Estimates, from a fitted model

For each compound: ML-estimated thermal conductivity [W/(m K)]; ML-estimated bulk modulus [GPa]; ML-estimated highest optical phonon frequency [THz]; ML-estimated θ_D [K]
zinc indate 12.4 168 19 431
tetragonal PrBiSe₂O (space group P4/nmm, No. 129) 1.41 63 12 196
Al₀.₃₂Ga₀.₆₈As 12.7 75 11 351
Ta₂HgS₆ 3.11 42.3 12 194
cubic Al₀.₇₃Ga₀.₂₇P (space group F4̄3m, No. 216) 30.0 88 13 496
DyCo₀.₀₅Ni₀.₉₅Ga₂ 18.3 100 7.7 325
Hg0.78Sr0.22Se 0.457 44.0 5.7 154
Mo₀.₀₆W₂.₉₄N₄ 20.5 316 23 436
AuSc₀.₈Cr₀.₂S₂ 1.83 73 12 220
KYSe₂S₆ 1.07 21.4 13 209
Cd₀.₂₅Cu₀.₇₅O 4.37 94 17 317
Si₂Pd₃S₆ 4.97 28.6 19 218
BaCdO8S2 1.76 48.4 36 332
Sc₀.₅₄Yb₁.₄₆Si₂O₇ 3.88 156 32 526
CuCoS₂ 7.5 98 12 333
CuCo₀.₇Sn₁.₃S₄ 1.27 72 11 298